Surrogate-model predictions

According to surrogate HSE06, an Y atom occupying a Ca site next to a vacant Ca site in CaF2 (space group Fm-3m) (remark: shallow levels aren't counted) has a E_C − ε(+1/0) of 8.1 eV.